Compound  Space group  System  Functional  Remark  Result
monoclinic BiHf₂PtSb₇  C2/m  -  ML-r2SCAN meta-GGA  -  estimated band gap 0.0 eV
Al2GeO5  Cmcm  -  ML-r2SCAN meta-GGA  -  energy of formation -2.7 eV per atom
cubic CaCd  Pm3̄m  Ca and Cd on each other's sites, charge: 0  ML-r2SCAN meta-GGA  -  energy to exchange two nearby atoms 1.5 eV
WTe₂(001) (Pmn2₁) contact on ZnSnAs₂(110) (I4̄2d)  -  -  ML-r²SCAN+rVV10 with HSE06 band edges  this method failed a lab check  electron barrier 0.2 eV
tetragonal AgBaFS  P4/nmm  -  ML-HSE06 hybrid DFT  -  estimated band gap 2.5 eV
film of Be on a-HfSiO₄  -  -  ML-r2SCAN meta-GGA  a learned potential made the glass  unrelaxed work of separation 2.1 J/m²
amorphous Ca73Fe27 oxide  -  -  ML-r²SCAN+rVV10  a learned potential made the glass  density 3.5 g/cm³
triclinic ordered AgCd₀.₅Zn₁.₅GaS₄  P1  Sr at the Cd position (Sr_Cd)  ML-r²SCAN with HSE06 band edges  further charges may be stable  transition level above valence band (+1/0) 0.2 eV
hexagonal Au₄Cd₃Ga₅Nd₃Sc₂  P6̄2m  Nd diffusion via vacancies, path: the easiest  ML-r²SCAN on a learned potential's paths  -  migration barrier 2.3 eV
triclinic I₄O₂₀Tl₂W₃  P1̄  -  ML-r2SCAN meta-GGA  -  bulk modulus 32 GPa
LaRu₂/3C-SiC(110) interface  -  -  ML-r2SCAN meta-GGA  -  interface energy 1.2 J/m²
GaAs(100) (F4̄3m) covered by ZnGa₂O₄(111) (Fd3̄m)  -  -  ML-r²SCAN+rVV10 with HSE06 band edges  -  valence offset (film less substrate) -3.2 eV
rhombohedral AuF₆Rb  R3̄  -  ML-HSE06 hybrid DFT  -  electronic permittivity 2.4
gallium-tellurium-selenium-sulfur glass (37 at.% Ga, 13 at.% Te, 5 at.% Se and 45 at.% S)  -  -  ML-r²SCAN+rVV10  a learned potential made the glass  Young's modulus 37 GPa
monoclinic C₅H₇FS  P2₁/c  -  ML-HSE06 hybrid DFT  -  estimated band gap 4.8 eV
Bi3AlO6  P6422  -  ML-r2SCAN meta-GGA  -  mean lattice thermal conductivity with one isotope of each element at 300 K by the Boltzmann equation in r2SCAN 1.7 W/(m K)
monoclinic ordered EuTe₀.₂S₀.₈  C2/m  -  ML-r²SCAN+rVV10  -  energy of formation -2.3 eV per atom
RuRh5B4  C2/m  (001) surface  ML-r2SCAN meta-GGA  -  surface energy 2.2 J/m²
tetragonal Ag₉Pt₅Rh₁₂Sr₄  P4/mmm  -  ML-r2SCAN meta-GGA  -  plasma frequency 3.5 eV
monoclinic C₂La₅Pt₂Rh₅Si₃  C2  -  ML-r2SCAN meta-GGA  -  energy of formation -0.9 eV per atom
YAg/Si(111) interface, with C segregation  -  -  ML-r2SCAN meta-GGA  -  interface energy -0.1 J/m²
monoclinic AsO₉V₃  Cc  -  ML-r2SCAN meta-GGA  -  hole mass 6 m_e
Al0.0625Ga0.9375As0.8125P0.1875/Zn0.8125Cd0.1875Se on GaAs(001)  -  -  ML-HSE06+SOC  this method failed a lab check  hole barrier from the first layer into the second 0.8 eV
WN(0001) (P6̄m2) contact on CsCl(110) (Pm3̄m)  -  -  ML-r²SCAN+rVV10 with HSE06 band edges  this method failed a lab check  electron barrier 2.5 eV
monoclinic HoNi₂O₆Ta  P2₁/c  -  ML-r²SCANh  without LO-TO splitting  top optical phonon 800 cm⁻¹
Sc₂₅.₆Zr₁₂O₆₂.₄ glass  -  -  ML-r2SCAN meta-GGA  a learned potential made the glass  static dielectric constant 22
Sr3MgGe2O8  C2/c  at 300 K  ML-r2SCAN meta-GGA  -  isotopically pure lattice thermal conductivity 1.5 W/(m K)
tetragonal cadmium germanium phosphide  I4̄2d  Ge vacancy defect (Vac_Ge)  ML-HSE06 hybrid DFT  further charges may be stable  transition level above valence band (+1/0) 0.4 eV
hexagonal CoHgSi  P6̄2m  -  ML-DFT (PBEsol)  -  resistivity at 300 K 33 μΩ cm
Sc₃₄.₆Ge₅.₆O₅₃.₂N₆.₆ glass  -  -  ML-r2SCAN meta-GGA  a learned potential made the glass  static dielectric constant 19
triclinic BPtRh₅Sc₂  P1̄  -  ML-r²SCAN, quasi-harmonic to first order  -  mean linear thermal expansion at 300 K by r2SCAN 9 10⁻⁶/K
orthorhombic CaNi  Cmcm  (0 2 1) face  ML-r2SCAN meta-GGA  -  work function 2.7 eV